A fitted model's guesses (not calculations)

We ran ML-r²SCAN on Hf$_3$MgC$_2$(0001) surface [P6$_3$/mmc] and found that its specific surface energy is 1.40 J/m^2. We ran ML-r²SCAN on Ca$_2$La$_2$Mg$_6$Zn$_5$Sn$_4$ [Pm] and found that its plasma energy is 2.51 eV.